Estimated by a model fitted to DFT

1. fcc Pt(111)/cubic FeNi<sub>3</sub>(111) interface: ML-predicted r2SCAN+rVV10 work of separation 4.56 J/m^2
2. tetragonal Ni<sub>3</sub>P(110)/trigonal Ag<sub>2</sub>F(01-11) interface: ML-predicted r2SCAN+rVV10 work of separation 1.65 J/m^2
3. Fd-3m HfW2(111) on Fm-3m CaTe(100): ML-predicted r2SCAN+rVV10 (remark: this method failed a lab check: work of separation) work of separation 1.56 J/m^2
4. cubic CdTe(110)/trigonal HfS<sub>2</sub>(0001) interface: ML-predicted r2SCAN+rVV10 work of separation 0.2 J/m^2